Task: estimate the ML-HSE06 + SOC result for In0.625Ga0.375As0.25P0.75/In0.3125Al0.6875As on InP(001) (remark: this method failed a lab check).
Answer: hole barrier from the first layer into the second 0.1 eV

Task: estimate the ML-r2SCAN result for a MoIr3/GaAs (001) Schottky junction.
Answer: interface energy 1.4 J/m²

Q: What does ML-r2SCAN+rVV10 give for a-Te-Se-Ga (38 at.% Se and 6 at.% Ga, balance Te) (remark: a learned potential made the glass)?
A: The density is 5.3 g/cm³.

Q: What does ML-r2SCAN give for La3Au3As4 (I-43d) (at 300 K)?
A: The isotopically pure lattice thermal conductivity is 1.1 W/(m K).

Task: estimate the ML-r2SCAN result for the (001) face of Sr2Pd4In3Ge (P-4m2).
Answer: work function 2.9 eV

Q: What does ML-r2SCAN+rVV10 give for monolayer phosphorene contacted by Co (0001)?
A: The unrelaxed work of separation is 3.3 J/m².

Q: What does ML-r2SCAN give for the (101) face of Zn4S2N (I41/amd)?
A: The work function is 4.5 eV.

Q: What does ML-r2SCAN with hybrid band edges give for amorphous Ge0.7Zn0.3O1.7 on 4H-SiC (remark: a learned potential made the glass; this method failed a lab check)?
A: The electron barrier is -0.4 eV.

Q: What does ML-r2SCAN give for the (010) face of Sr2AuRhO6 (C2/m)?
A: The ionization potential is 4.5 eV.

Q: What does ML-r2SCAN, quasi-harmonic to first order give for CuAsO4 (I41md)?
A: The mean linear thermal expansion at 300 K by r2SCAN is 7 10⁻⁶/K.

Q: What does an ML model of the study of a defect (r2SCAN, against HSE06's band edges, with one trapped carrier's self-interaction removed) give for Be_{Zr} in MnSc2ZrS6 (P1) (remark: further charges may be stable)?
A: The defect's formation energy in mid-gap, under the growth that favours it is 1.3 eV.

Q: What does ML-r2SCAN give for ScAl2B4 (R-3m)?
A: The bulk modulus is 163 GPa.

Q: What does ML-r2SCAN give for CsFeF4 (R3m)?
A: The static dielectric constant is 8.

Q: What does ML-r2SCAN with HSE06 band edges give for interstitial Li in K2Li2CaP2 (R-3m) (remark: further charges may be stable)?
A: The transition level above valence band (+1/0) is 1.8 eV.

Q: What does ML-r2SCAN+rVV10 give for the (210) face of Ca4Ag2Ge3I16 (P4mm)?
A: The surface energy is 0.2 J/m².

Q: What does ML-PBEsol give for Na4Li6MgP16 (I-43m)?
A: The shear modulus is 14 GPa.

Q: What does ML-RPBE give for the (111) face of VRh20Zn2B6 (Fm-3m)?
A: The adsorption energy of OH by RPBE is -0.1 eV.

Task: estimate the ML-r2SCAN+rVV10 with HSE06 band edges result for P4/mmm MnPt(001) on R-3c GaBO3(10-14) (remark: this method failed a lab check).
Answer: electron barrier 1.9 eV

Task: estimate the ML-HSE06 result for Al2GeS4 (P-3m1).
Answer: electronic permittivity 6.2

Q: What does ML-HSE06 give for Sr2In2O5 (Pmm2)?
A: The electronic permittivity is 3.8.

Q: What does ML-r2SCAN give for HgAl2GeAs4 (I-42m)?
A: The bulk modulus is 69 GPa.

Task: estimate the ML-r2SCAN with HSE06's shift result for a-Te-Se-P (29 at.% Se and 7 at.% P, balance Te) (remark: a learned potential made the glass; this method failed a lab check).
Answer: predicted Tauc gap 0.6 eV

Task: estimate the ML-r2SCAN result for aluminum containing dissolved chlorine at 900 kelvin.
Answer: free energy of segregation to grain boundaries -1.4 eV

Task: estimate the ML-r2SCAN result for CaAgZnF6 (P42nm).
Answer: mean electron effective mass 15 electron masses

Task: estimate the ML-r2SCAN result for Zr5Ga3 (I4/mcm).
Answer: mean linear thermal expansion at 300 K 9 ppm/K

Task: estimate the ML-r2SCAN result for platinum containing dissolved sulfur at 450 kelvin.
Answer: free energy of segregation to grain boundaries -1.3 eV

Q: What does ML-r2SCAN+rVV10 with HSE06 band edges give for tetragonal SrO2 (001) contacted by hexagonal Tb (10-10) (remark: this method failed a lab check; 4f levels left out)?
A: The electron barrier is 1.4 eV.

Task: estimate the ML-r2SCAN+rVV10 with HSE06 band edges result for N_{Se} in GaSe (R3m) (in the growth that favours it most) (remark: further charges may be stable).
Answer: formation energy with Fermi level in mid gap 1.4 eV

Q: What does ML-r2SCAN give for Mn2FeSiNi12 (P3m1)?
A: The formation energy is -0.2 eV per atom.

Task: estimate the ML-r2SCAN+rVV10 result for cubic InAs (100) on a rhombohedral NaInSe2 (01-12) substrate (remark: this method failed a lab check).
Answer: work of separation 0.7 J/m²

Q: What does ML-r2SCAN give for La5Sn2Pt5 (P63/mmc)?
A: The formation energy is -1.2 eV per atom.

Task: estimate the ML model of a learned potential result for amorphous Ge40Sb19S38Se3.
Answer: density 4.2 g/cm³